Surrogate-model predictions

Crystal	Functional	Remark	Work of separation [J/m²]
tetragonal HfH2(101)/orthorhombic Ag2BaSnSe4(010) junction	ML-predicted r²SCAN+rVV10	this method failed a lab check: work of separation	1.28
R-3m RbTbSe2(10-14) on P63mc BeO(11-20)	ML-predicted r²SCAN+rVV10	-	0.42
Immm CsS(101) grown on Ama2 Sr$_{2}$SnS$_{4}$(010)	ML-predicted r²SCAN+rVV10	-	0.65
Fd-3m MgCu2(111) on Pm-3m YPt3(111)	ML-predicted r²SCAN+rVV10	-	3.34
Pnma PtGe(001) grown on Pnma NiSi(111)	ML-predicted r²SCAN+rVV10	-	2.88
I-42d CuAlTe2(110) on F-43m CdS(110)	ML-predicted r²SCAN+rVV10	-	1.15
Pbcn W$_{2}$C(010) grown on P$\bar{3}$m1 ZrTe$_{2}$(0001)	ML-predicted r²SCAN+rVV10	-	1.67
R-3c NaNO3(10-11) on Pna21 MgSiN2(010)	ML-predicted r²SCAN+rVV10	-	0.73